Estimates, from a fitted model

For each compound: ML-estimated formation enthalpy [eV/atom]; ML-estimated Debye temperature [K]
CuAsH$_{4}$O$_{5}$I = -1.0 261
Ga$_{2}$Rh = -0.57 356
N$_{8}$O$_{3}$ (P6$_{3}$/m, hexagonal) = 0.31 203
CoH5 (Pbcm) = 0.15 472
NaErF$_{4}$ = -4.0 360
Cs2O4W = -2.4 155
IrH$_{5}$ = 0.08 271
Gd$_{2}$SiI$_{2}$ = -1.3 170
CeScFe$_{4}$ = -0.18 305
Cd$_{0.1}$Hg$_{0.9}$Te (F-43m, cubic) = -0.19 138
HfMo$_{2}$O$_{6}$ = -2.6 515
Nb$_{2}$Mn$_{5}$ = -0.14 413
Ag$_{2}$WS$_{4}$ = -0.35 153
Co$_{3}$B$_{2}$Ru$_{14}$ = -0.04 448
Gd3InO = -1.5 246
Ag$_{3}$Al (Pmmn, orthorhombic) = -0.09 235